A fitted model's guesses for possibly hypothetical materials (not first-principles results)

* a-HfSiO4/crystalline Zr3AlN4 interface: ML-r²SCAN (remark: a learned potential made the glass; this method failed a lab check) metal gate effective work function 4.26 eV
* Ba0.5Sr0.5ZrO3/CaZr0.5Ge0.5O3 on Ba0.5Sr0.5TiO3(001): an ML model of a dielectric-dependent hybrid with spin–orbit coupling (remark: this method failed a lab check) conduction-band edge of CaZr0.5Ge0.5O3 above that of Ba0.5Sr0.5ZrO3 0.93 eV